# ML estimates for materials that may not exist

With ML-r2SCAN, we obtain for orthorhombic In$_{6}$Ra$_{5}$Sb in Cmmm, no. 65 an E$_{f}$ of -0.6 eV/atom.
With ML-r2SCAN, we obtain for Am2Sc3Zn6Au18 in R-3m an E$_{f}$ of -0.5 eV/atom.